Predictions of a model fitted to DFT for real and hypothetical materials (not calculations):

Sb$_4$SiSe$_8$ in F$\bar{4}$3m, #216 by ML-r2SCAN+rVV10 => vibrational free energy (200 K) -11 meV/atom
Co4BiSb5 in C2/m by ML-r2SCAN+rVV10 => interband ε2 (0.5 eV) 42
V$_8$Zn$_3$Cr$_3$Mo$_4$ in F$\bar{4}$3m, #216 by ML-r2SCAN => interband ε2 (3 eV) 25
BaGdBO4 in P212121 by ML-r2SCAN => isochoric specific heat at 298 K 0.34 J/(g K)
Zn$_2$FeTh$_3$O$_8$ in R$\bar{3}$m, #166 by ML-r2SCAN+U and HSE06 => highest polar longitudinal frequency 645 cm-1
Al$_8$SbAs$_7$ in Cc, #9, V$_\text{Al}$ center, at the defect's most favorable μ limit by ML-r2SCAN with HSE06 band edges (remark: further charges may be stable) => formation energy with Fermi level at valence band top (charge +1) 2.8 eV
Lu$_2$CdSn$_5$Au$_5$ in C2/m, #12 by ML-r2SCAN => elastic constant (C44) 25 GPa
Sr$_2$CuZn$_5$ in Cmcm, #63 by ML-r2SCAN => interband ε2 (1 eV) 48
Ta$_5$C$_2$ in C2/c, #15 by ML-r2SCAN => highest plasma frequency 3.1 eV
C$_3$H$_{12}$BiBr$_3$N$_6$S$_3$ in Cc, #9 by ML-r2SCAN+rVV10 shifted to the HSE06 gap => Abbe number 14
Y$_6$CuP$_2$S$_3$ in C2/m, #12 by ML-r2SCAN => absorption of a small sphere in water (700 to 1350 nm) 13 μm²/μm³
ZrTi24Nb5In5 in P4/mmm by ML-r2SCAN => interband ε2 (0.5 eV) 87
Sr$_2$Zn$_4$InGa$_3$ in P$\bar{4}$m2, #115 by ML-r2SCAN => interband ε2 (1.25 eV) 14
K$_3$Fe$_8$Ag$_5$Br$_{26}$Cl$_6$ in Pmm2, #25 by ML-r2SCAN+U+rVV10 => distance to the next valence band of its spin 0.03 eV
SrNb$_2$O$_6$ (010) [P2$_1$/c] deposited on Dy$_2$O$_2$Te (103) [I4/mmm] by ML-r2SCAN+rVV10 with HSE06 band edges (remark: 4f levels left out) => conduction offset (film less substrate) -0.6 eV
Sr$_2$MgAg$_2$ in C2/m, #12 by ML-r2SCAN => unscreened plasma energy of free electrons 3.6 eV